Rough figures, taken from calculations and perturbed at random

approximate HSE06 run on monoclinic HfO2 (P21/c), zirconium replacing a hafnium atom beside substitutional tantalum on the hafnium sublattice finished: reaction energy gain for Ta_Hf(+1) + Zr_Hf(0) → Ta_Hf–Zr_Hf(+1) = -0.08 eV
approximate HSE06 run on quartz (SiO2) (P3221), Ga_Si substitution paired with Hf substituting for Si (remark: Ga_Si–Hf_Si(-1) is lower with its parts further apart) finished: equilibrium binding energy at the conduction band's bottom = 0.02 eV
approximate HSE06 run on HfZrO4 (Pc), complex of substitutional La on the Hf sublattice and Ta at a Hf site, an ordered alloy finished: binding energy, neutral complex from neutral partners = 4.16 eV
approximate HSE06 run on 4H-SiC, complex of the F_i defect and one Mg atom in place of a host Si atom at nearest-neighbour separation finished: binding energy of the +1 complex = 2.01 eV
approximate HSE06 run on bulk hexagonal BN, Mg substituting for B beside Be replacing a B atom (remark: Be_B–Mg_B(+2) can rearrange into a lower defect) finished: pair binding energy (Be_B(0) + Mg_B(+1) + h⁺ → Be_B–Mg_B(+2)) = 1.71 eV
approximate HSE06 run on β-Si3N4, complex of a Ge_Si substitution and substitutional Ge on the Si sublattice finished: energy released by the reaction Ge_Si(0) + Ge_Si(0) → Ge_Si–Ge_Si(0) = -0.15 eV
approximate HSE06 run on diamond (C), O on C's site next to interstitial C finished: energy released by the reaction O_C(0) + C_i(0) → O_C–C_i(0) = 9.36 eV
approximate HSE06 run on α-Al2O3 (R-3c), Ga_Al-Cu_i complex (remark: the host may rearrange around Ga_Al–Cu_i(-1); some electrons of Ga_Al(-2) may be the host's own; the host may rearrange around Cu_i(-1)) finished: complex binding energy with E_F at the conduction band's bottom = 0.49 eV
approximate HSE06 run on wurtzite GaN, F on the N sublattice adjacent to C at a site normally held by N finished: binding energy (positive if they attract) (C_N(0) + F_N(+2) → C_N–F_N(+2)) = 0.3 eV
approximate HSE06 run on β-Ga2O3 (C2/m), Zr on the Ga site beside a Zn atom occupying a Ga site finished: Fermi-level-dependent binding energy at mid-gap = 0.36 eV
approximate HSE06 run on orthorhombic Si2N2O, substitutional O on the N site and the F-on-O substitution side by side finished: binding energy of the +2 complex = -0.44 eV
approximate HSE06 run on crystalline InGaZnO4, with Ga and Zn ordered in rows, one N atom in place of a host O atom in the first coordination shell of the Si-on-Ga substitution finished: equilibrium binding energy at the conduction band's bottom = 0.43 eV